{"formula": "BiInS3", "sg": "Ama2", "xc": "ML-r²SCAN and r²SCAN+rVV10", "α_e [Å³ per formula unit]": 21.0}
{"formula": "NaLi2AsO4", "sg": "P-1", "xc": "ML-HSE06 hybrid DFT", "α_e [Å³ per formula unit]": 7.3}
{"formula": "BGa7N8", "sg": "Cm", "xc": "ML-HSE06 hybrid DFT", "α_e [Å³ per formula unit]": 23.2}
{"formula": "C33H24N4", "sg": "P1", "xc": "ML-HSE06 hybrid DFT", "α_e [Å³ per formula unit]": 52.0}
{"formula": "KTi4(AsO4)6", "sg": "P-1", "xc": "ML-HSE06 hybrid DFT", "α_e [Å³ per formula unit]": 56.9}
{"formula": "BaMg(SO3)F2", "sg": "P63", "xc": "ML-r²SCAN+U and HSE06", "α_e [Å³ per formula unit]": 9.5}
{"formula": "AlWN3", "sg": "P21/m", "xc": "ML-HSE06 hybrid DFT", "α_e [Å³ per formula unit]": 9.7}
{"formula": "C7H15N3O6", "sg": "P1", "xc": "ML-HSE06 hybrid DFT", "α_e [Å³ per formula unit]": 19.8}
{"formula": "Al2SnSe", "sg": "P212121", "xc": "ML-r²SCAN and r²SCAN+rVV10", "α_e [Å³ per formula unit]": 19.9}
{"formula": "Cs2NaWCl6", "sg": "Fm-3m", "xc": "ML-HSE06 hybrid DFT", "α_e [Å³ per formula unit]": 25.8}
{"formula": "Ba2Dy3Si3O12F", "sg": "P63/m", "xc": "ML-HSE06 hybrid DFT", "α_e [Å³ per formula unit]": 28.2}
{"formula": "Mg3Ir(CN)3", "sg": "P63/m", "xc": "ML-r2SCAN meta-GGA", "α_e [Å³ per formula unit]": 19.2}
{"formula": "Tl2SeI6", "sg": "Pc", "xc": "ML-HSE06 hybrid DFT", "α_e [Å³ per formula unit]": 57.7}
{"formula": "LaGdS2F2", "sg": "P4/mmm", "xc": "ML-r2SCAN meta-GGA", "α_e [Å³ per formula unit]": 15.5}
{"formula": "SbI2F", "sg": "P-1", "xc": "ML-r2SCAN meta-GGA", "α_e [Å³ per formula unit]": 19.1}
{"formula": "InHfO4H", "sg": "C2/m", "xc": "ML-HSE06 hybrid DFT", "α_e [Å³ per formula unit]": 9.2}
{"formula": "Rb2Ga2O(OH)6", "sg": "Aea2", "xc": "ML-r2SCAN meta-GGA", "α_e [Å³ per formula unit]": 16.5}
{"formula": "Y2Mo2O7", "sg": "C2/m", "xc": "ML-r2SCAN meta-GGA", "α_e [Å³ per formula unit]": 21.1}
{"formula": "Rb4Ba2SnP4", "sg": "Cc", "xc": "ML-r²SCAN and r²SCAN+rVV10", "α_e [Å³ per formula unit]": 55.7}
{"formula": "Ho3CuGeS7", "sg": "P63", "xc": "ML-r2SCAN meta-GGA", "α_e [Å³ per formula unit]": 39.0}
{"formula": "IrSiS", "sg": "P21/c", "xc": "ML-r2SCAN meta-GGA", "α_e [Å³ per formula unit]": 9.4}
{"formula": "La2Hf2O5Se2", "sg": "I4/mmm", "xc": "ML-r2SCAN meta-GGA", "α_e [Å³ per formula unit]": 28.1}
{"formula": "Zn2YSbO6", "sg": "R3", "xc": "ML-HSE06 hybrid DFT", "α_e [Å³ per formula unit]": 13.8}
{"formula": "ZrZn2PdO6", "sg": "R-3c", "xc": "ML-HSE06 hybrid DFT", "α_e [Å³ per formula unit]": 16.1}